Machine-learning estimates, not calculations

| formula | functional | remark | work of separation W_sep [J m⁻²] |
|---|---|---|---|
| P-62m CaAgAs(10-10) with a C2/m MgV2O6(10-1) overlayer | ML-predicted r²SCAN+rVV10 | - | 1.14 |
| P4mm PbTiO3(100) with a R3m NiS(11-20) overlayer | ML-predicted r²SCAN+rVV10 | this method failed a lab check: work of separation | 0.61 |
| Pmmn Cu3Sn(001) with a Pm-3m TiRe(100) overlayer | ML-predicted r²SCAN+rVV10 | - | 3.43 |
| P4_2/mcm AgTaF6(001) with a P6_3mc ZnO(10-10) overlayer | ML-predicted r²SCAN+rVV10 | - | 0.81 |
| TiAl(101) on Mo-ended MoB2(0001) (rhombohedral MoB2 structure) | ML-predicted r²SCAN+rVV10 | this method has passed no lab check, and failed one on pairs that react | 4.27 |
| Cd(0001) on BaSO4(100) (baryte structure) | ML-predicted r²SCAN+rVV10 | this method failed a lab check: a work of adhesion's change between two substrates | 0.36 |
| C49-structured ZrSi2(001)–Li(110) interface | ML-predicted r²SCAN+rVV10 | this method has passed no lab check, and failed one on pairs that react | 1.9 |
| F-43m TiPtGe(100) with a Cmcm ScGe2(010) overlayer | ML-predicted r²SCAN+rVV10 | this method failed a lab check: work of separation | 2.67 |